# ML estimates for possibly hypothetical materials

According to ML-r²SCAN, PtSi (platinum silicide) in Cmcm has a plasma frequency of 4.59 eV.
At the ML-r²SCAN level, the Sc-Rh-Al compound Sc₂Rh₃Al₉ in C2/c shows a plasma frequency of 2.83 eV.
At the ML-r²SCAN level, Zr₄Sc₁₀Sn₃P₆Au₆ in P4̄m2 shows a plasma frequency of 2.17 eV.
According to ML-r²SCAN, Y₂PPo in I4₁/amd has a plasma frequency of 3.50 eV.
According to ML-r²SCAN, HfNbSi₂As₂ in P4mm has a plasma frequency of 3.69 eV.
According to ML-r²SCAN, MgMo₂N₃ (magnesium molybdenum nitride) in Pnma has a plasma frequency of 2.46 eV.
At the ML-r²SCAN level, Nd₇Al₄₉In₂NiAu₂₁ in I4̄2m shows a plasma frequency of 3.31 eV.
At the ML-r2SCAN+rVV10 level, the Y-Rh-Pt compound Y₃Rh₈Pt in P6/mmm shows a plasma frequency of 4.00 eV.
According to ML-r²SCAN, La3Y3Zn5Ga3Cu9 in P3m1 has a plasma frequency of 3.23 eV.
According to ML-r²SCAN, the Zr-Pt compound ZrPt₂ in Pnma has a plasma frequency of 2.55 eV.
According to ML-r²SCAN, the Pd-Ag-Au compound Pd₂Ag₃Au in Cmmm has a plasma frequency of 6.21 eV.
According to ML-r²SCAN, P6SiGa3 in P21/m has a plasma frequency of 2.04 eV.
At the ML-r²SCAN level, the Ni-Pd-Zn compound Ni₂PdZn in Cmcm shows a plasma frequency of 4.77 eV.
At the ML-r²SCAN level, the La-Mn-Sn-Rh compound LaMn₃Sn₂Rh₃ in Cmmm shows a plasma frequency of 2.46 eV.
At the ML-r²SCAN level, the Zr-Rh-Pt-Mn compound ZrRhPtMn in Pmmm shows a plasma frequency of 4.37 eV.
According to ML-r²SCAN, SrGaGe (strontium gallium germanide) in P6̄m2 has a plasma frequency of 4.10 eV.
According to ML-r²SCAN, the Y-Fe-Zn compound Y₅Fe₂Zn in I4/mcm has a plasma frequency of 1.81 eV.
According to ML-r²SCAN, the Ti-Cu-Pd compound TiCu₂Pd₉ in P4/mmm has a plasma frequency of 4.26 eV.
At the ML-r²SCAN level, ZrRh₃Ge₂ (zirconium rhodium germanide) in P6₃/mmc shows a plasma frequency of 3.85 eV.
At the ML-r²SCAN level, Y6AlP2 in Immm shows a plasma frequency of 1.49 eV.
According to ML-r²SCAN, the Ce-Zn-Os compound Ce₈Zn₇Os₇ in Fmm2 has a plasma frequency of 1.36 eV.
According to ML-r²SCAN, ZrGeSb in P4/nmm has a plasma frequency of 4.49 eV.
At the ML-r²SCAN level, Ba₃Pt₄Si₄ (barium platinum silicide) in Imm2 shows a plasma frequency of 3.17 eV.
At the ML-r2SCAN, from the Fermi surface level, the Sc-Ni-Cu compound Sc₂Ni₂Cu in P4/mbm shows a mean plasma frequency of 4.07 eV.